Estimates for ideal, clean interfaces

formula & functional & work of separation [J m-2] \\
\hline
tetragonal niobium phosphide (101)/cubic Pd3Sn(100) interface & estimated r2SCAN+rVV10 & 3.69 \\